Predictions of a model fitted to DFT for real and hypothetical materials

[ML-HSE06] As₄La₈S₃ (#2): predicted electronic band gap = 0.00 eV
[ML-HSE06] C₂₆H₂₀La₂Br₂N₄O₄ (#2): predicted electronic band gap = 3.38 eV